AgAu2Sc2InO6 (space group C2/m, monoclinic) was studied in ML-r2SCAN, where its maximum phonon gap width Δω_max equals 4 cm-1.
Within ML-r2SCAN, SrMg2O3 (space group Immm, orthorhombic) is found to have a maximum phonon gap width Δω_max of 0 cm-1.
Ba2PtZrO6 (space group Fm-3m) was studied in ML-r2SCAN, where its maximum phonon gap width Δω_max equals 142 cm-1.
Within ML-r2SCAN, SnTaO3F (space group C2/c, monoclinic) is found to have a maximum phonon gap width Δω_max of 34 cm-1.
ordered Ba0.2Ca0.8Se (space group C2/m, monoclinic) was studied in ML-r2SCAN+rVV10, where its maximum phonon gap width Δω_max equals 0 cm-1.
Within ML-r2SCAN, InCu3As2S6 (space group Amm2, orthorhombic) is found to have a maximum phonon gap width Δω_max of 29 cm-1.
Within ML-r2SCAN, Fe3Al2 (space group P42/mnm) is found to have a maximum phonon gap width Δω_max of 12 cm-1.
Within ML-r2SCAN, Hf2InO (space group P63/mmc, hexagonal) is found to have a maximum phonon gap width Δω_max of 155 cm-1.
Li3Ca6RuO4 (space group I4/mmm, tetragonal) was studied in ML-r2SCAN, where its maximum phonon gap width Δω_max equals 4 cm-1.
Lu4Zr3O12 (space group P-1) was studied in ML-r2SCAN, where its maximum phonon gap width Δω_max equals 12 cm-1.
CuZn2FeTe4 (space group I-42m, tetragonal) was studied in ML-r2SCAN+rVV10, where its maximum phonon gap width Δω_max equals 21 cm-1.
YIn2 (space group P63/mmc, hexagonal) was studied in ML-r2SCAN, where its maximum phonon gap width Δω_max equals 3 cm-1.
Ba4Pd3Si16As4 (space group P-43n, cubic) was studied in ML-r2SCAN, where its maximum phonon gap width Δω_max equals 27 cm-1.
Within ML-r2SCAN, BeF2 (space group P41212) is found to have a maximum phonon gap width Δω_max of 114 cm-1.
YHo6ScS12 (space group P1, triclinic) was studied in ML-r2SCAN, where its maximum phonon gap width Δω_max equals 12 cm-1.
Within ML-r2SCAN+rVV10, LaSb3S6 (space group P21/m, monoclinic) is found to have a maximum phonon gap width Δω_max of 5 cm-1.
Within ML-r2SCAN+rVV10, SmInS3 (space group C2/m) is found to have a maximum phonon gap width Δω_max of 3 cm-1.
Within ML-r2SCAN, Sc4Te2Se (space group P21, monoclinic) is found to have a maximum phonon gap width Δω_max of 3 cm-1.
Within ML-r2SCAN+U, Pt2S2O (space group C2/c, monoclinic) is found to have a maximum phonon gap width Δω_max of 95 cm-1.
Within ML-r2SCAN, YSc3Al3Ga (space group P-3m1, trigonal) is found to have a maximum phonon gap width Δω_max of 9 cm-1.
C2H7BF4N4O (space group P21/c, monoclinic) was studied in ML-r2SCAN+rVV10, where its maximum phonon gap width Δω_max equals 1419 cm-1.
MnIr3P2 (space group P-3m1, trigonal) was studied in ML-r2SCAN, where its maximum phonon gap width Δω_max equals 73 cm-1.
Within ML-r2SCAN+rVV10, BaAg2GeTe3S (space group P1, triclinic) is found to have a maximum phonon gap width Δω_max of 102 cm-1.
InPdSbO6 (space group P-31c) was studied in ML-r2SCAN, where its maximum phonon gap width Δω_max equals 99 cm-1.
Ba2AlNbO6 (space group Fm-3m, cubic) was studied in ML-r2SCAN, where its maximum phonon gap width Δω_max equals 65 cm-1.
Within ML-r2SCAN+rVV10, NP (space group C2/m) is found to have a maximum phonon gap width Δω_max of 1573 cm-1.
Within ML-r2SCAN+rVV10, TlInTe2 (space group P-4m2, tetragonal) is found to have a maximum phonon gap width Δω_max of 17 cm-1.
Within ML-r2SCAN+rVV10, SrAgInSe3 (space group P21/m, monoclinic) is found to have a maximum phonon gap width Δω_max of 0 cm-1.
NiP2O6 (space group C2/c) was studied in ML-r2SCAN+U, where its maximum phonon gap width Δω_max equals 114 cm-1.
Within ML-r2SCAN+U, Fr6Na3Li2FeCo3F22 (space group Immm, orthorhombic) is found to have a maximum phonon gap width Δω_max of 21 cm-1.
Within ML-r2SCAN+rVV10, KCuHgSiTe4 (space group P31, trigonal) is found to have a maximum phonon gap width Δω_max of 141 cm-1.
ScZn (space group P4/mmm, tetragonal) was studied in ML-r2SCAN, where its maximum phonon gap width Δω_max equals 3 cm-1.